Approximate values from a learned model for known or invented materials (not simulated directly):

[ML-r²SCAN+rVV10] single-layer HfSe2 in contact with HfN(100): unrelaxed separation energy per unit area = 1.63 J/m^2
[ML-r²SCAN+rVV10] RhNiO4(211) slab (I4_1md, tetragonal): vacuum work function = 6.50 eV
[ML-DFT (r2SCAN)] ordered HfTa0.5Nb1.5C2 (R-3m, rhombohedral), V_C^× center, C-rich conditions: energy of formation = 2.27 eV
[ML-r²SCAN+rVV10 with HSE06 band edges] Mo(110) on a β-silicon nitride-structured Si3N4(0001) substrate: Φ_Bn = 3.61 eV
[ML-DFT (r2SCAN)] Os3Ti on a-SiO2 (remark: a learned potential made the glass): unrelaxed interfacial separation energy per unit area = 1.71 J/m^2
[ML-DFT (r2SCAN)] NiFeP(0001) slab (P-62m, hexagonal): vacuum work function = 4.36 eV
[ML-r²SCAN+rVV10 with HSE06 band edges] single-layer h-BN in contact with AuIn2(111) (remark: this method failed a lab check): Φ_Bn = 2.69 eV
[ML-HSE06 with spin–orbit coupling] MgSe1−xTex (x = 0.1875)/InxGa1−xAs (x = 0.3125) interface, strained to GaAs (001) (remark: this method failed a lab check): band offset CBM(In0.3125Ga0.6875As) − CBM(MgSe0.8125Te0.1875) = -0.67 eV
[ML-DFT (r2SCAN)] PaGe (Pnma, orthorhombic): intrinsic resistivity at 300 K = 87 μΩ·cm
[ML-DFT (r2SCAN)] indium(III) arsenate (InAsO4) (I4_1/a, tetragonal): shear modulus G = 63 GPa
[ML-r²SCAN, quasi-harmonic to first order] ZnCuNb (I4mm, tetragonal): mean linear thermal expansion coefficient at room temperature from r2SCAN = 11.6 ×10⁻⁶ K⁻¹
[ML-r²SCAN+rVV10] Pm-3n V3Sb(110)/P2_13 RhSi(100) interface (remark: this method failed a lab check): work of separation per unit area = 4.71 J/m^2
[ML-DFT (r2SCAN)] TiRe/GaN(10-10) stack: interface energy E_int = 0.98 J/m^2
[ML-r²SCAN+rVV10] PtLaLi (P4/nmm, tetragonal): formation energy per atom = -0.85 eV/atom
[ML-DFT (r2SCAN)] Mg3YLa4Ge3H7 (Cmcm, orthorhombic): shear modulus G = 47.2 GPa
[ML-DFT (r2SCAN)] Fe4RhY5 (P4/mmm, tetragonal): formation energy per atom = -0.01 eV/atom